# A fitted model's guesses (not first-principles results)

With ML-r2SCAN+rVV10, we obtain for ML MoSSe (Se side down) supported on Hf (10-10) a unrelaxed work of separation of 2.22 J/m².
With ML-r2SCAN+rVV10, we obtain for ML phosphorene supported on In (001) a unrelaxed work of separation of 0.47 J/m².
Calculations on ML MoSSe (S side down) supported on CoSi2 (111) with ML-r2SCAN+rVV10 yield a unrelaxed work of separation of 0.41 J/m².
With ML-r2SCAN+rVV10, we obtain for monolayer MoSe2 on ZrSiSe a unrelaxed work of separation of 0.29 J/m².
Calculations on ML WSSe (Se side down) supported on Tl (10-10) with ML-r2SCAN+rVV10 yield a unrelaxed work of separation of 0.37 J/m².
Calculations on ML GeSe supported on AuIn2 (111) with ML-r2SCAN+rVV10 yield a unrelaxed work of separation of 0.65 J/m².
With ML-r2SCAN+rVV10, we obtain for ML h-BN supported on Ta2Se a unrelaxed work of separation of 0.30 J/m².
With ML-r2SCAN+rVV10, we obtain for ML arsenene supported on Ir (111) a unrelaxed work of separation of 1.99 J/m².
Calculations on monolayer WSi2N4 on Pd(100) with ML-r2SCAN+rVV10 yield a unrelaxed work of separation of 0.71 J/m².
Calculations on ML α-In2Se3 (octahedral In down) supported on HfSiS with ML-r2SCAN+rVV10 yield a unrelaxed work of separation of 0.33 J/m².
With ML-r2SCAN+rVV10, we obtain for ML PbI2 supported on Y (0001) a unrelaxed work of separation of 3.15 J/m².
With ML-r2SCAN+rVV10, we obtain for ML BiOCl supported on PtTe a unrelaxed work of separation of 0.23 J/m².
With ML-r2SCAN+rVV10, we obtain for monolayer MoTe2 on ZrN(100) a unrelaxed work of separation of 1.23 J/m².
Calculations on ML GeS supported on Pd (100) with ML-r2SCAN+rVV10 yield a unrelaxed work of separation of 2.96 J/m².
With ML-r2SCAN+rVV10, we obtain for ML GaTe supported on Fe (110) a unrelaxed work of separation of 1.20 J/m².
Calculations on ML WSSe (S side down) supported on Co (0001) with ML-r2SCAN+rVV10 yield a unrelaxed work of separation of 1.12 J/m².
With ML-r2SCAN+rVV10, we obtain for ML α-In2Se3 (tetrahedral In down) supported on TiN (100) a unrelaxed work of separation of 0.57 J/m².
Calculations on ML GeS supported on Al (110) with ML-r2SCAN+rVV10 yield a unrelaxed work of separation of 1.12 J/m².
Calculations on ML SnSe supported on Nb2CS2 with ML-r2SCAN+rVV10 yield a unrelaxed work of separation of 0.43 J/m².
Calculations on ML InSe supported on Zn (0001) with ML-r2SCAN+rVV10 yield a unrelaxed work of separation of 0.35 J/m².
With ML-r2SCAN+rVV10, we obtain for monolayer WS2 on NiSi2(111) a unrelaxed work of separation of 0.35 J/m².
With ML-r2SCAN+rVV10, we obtain for ML MoTe2 supported on Pt (111) a unrelaxed work of separation of 1.41 J/m².
Calculations on monolayer WS2 on Cu(111) with ML-r2SCAN+rVV10 yield a unrelaxed work of separation of 0.83 J/m².
With ML-r2SCAN+rVV10, we obtain for ML ZrS2 supported on PtTe a unrelaxed work of separation of 0.29 J/m².